compound	symmetry	theory	modulus of rigidity [GPa]
YNiRu	P1	ML-DFT (r2SCAN)	48.2